formula; space group; case; functional; remark; result
amorphous SiO₂/HfO₂ with a mixed-oxide dipole layer (50% La, 50% Na); -; -; ML-r²SCAN; "a learned potential made the glass; this method failed a lab check; the HfO2 is largely crystalline"; threshold voltage shift ΔVth -1.200 V
amorphous Si65B22Zn13 oxide; -; -; ML-r2SCAN with HSE06's shift; "a learned potential made the glass; this method failed a lab check"; predicted Tauc gap 5.90 eV
monoclinic Sb₂B₄O₁₅ (100) surface; P2₁/c; from the bulk band edges; ML-r²SCAN; -; E_vac − E_VBM 8.45 eV
amorphous 78.8SiO₂-13.9Al₂O₃-7.3P₂O₅ (mol%); -; -; ML-r2SCAN+rVV10; a learned potential made the glass; Young's modulus (Y) 70 GPa
amorphous Ge₃₁As₂₆Te₁₂Se₃₁; -; -; an ML model of a learned potential; -; volumetric mass density 4.67 g cm⁻³
monoclinic Ca₃SrTe₄; P2/c; -; ML-r²SCAN; -; formation enthalpy -1.94 eV per atom
PbTiO₃/Ca₀.₅Ba₀.₅HfO₃ interface, pseudomorphic on SrTiO₃(001); -; -; an ML model of a dielectric-dependent hybrid + SOC; this method failed a lab check; Ec(Ba₀.₅Ca₀.₅HfO₃) - Ec(PbTiO₃) 2.13 eV
Ir (111)/Al-terminated AlB₂ (10−14); -; -; ML-r2SCAN+rVV10; this method failed a lab check; separation work 3.99 J/m2